Estimates, from a fitted model

For each compound: ML-estimated formation enthalpy [eV/atom]; ML-estimated average atomic volume [Å³ per atom]
Ta5O6: -2.2, 11.5
W2RhO6: -1.8, 11.7
Y5Cu3: -0.23, 24
YNi3Sn9: -0.34, 21
TaH5: 0.09, 7.3
La3V2O6: -3.2, 13.8
Si3Y: -0.43, 17.7
In2Ag3: -0.06, 19.6
Cs2PdN2Cl2O4: -1.0, 22
ZrW: -0.05, 19.2
AgPrF4: -3.3, 14.9
Ni11Ga19: -0.40, 14.0
Ag3SbTe3: -0.12, 28
NaSbS3: -0.59, 25
Ge9N10: -0.21, 13.3
Er2CuO4: -3.0, 12.1
AgS2NO4F2: -1.0, 14.9
Pt4Se: -0.01, 15.9
Rb3Tb10C4I21: -1.4, 36
GdCo0.97Ni0.03O2.968: -2.6, 10.6
MnAsRh2: -0.49, 13.9
Ta6Se7: -0.78, 20
CuGe4: 0.04, 18.3
CsSn0.98Ge0.02Br3: -1.4, 39
SeF6: -1.6, 14.8
CuSi: -0.04, 14.0
ZrZn3S2Cl6 [No. 14]: -1.6, 24
Li2NaNdCl6: -2.3, 23
BiSCl0.24I0.76: -0.47, 29
HoPt: -1.2, 21
Os2RuGe: 0.00, 13.9
K4Ho2MgH12: -0.46, 14.4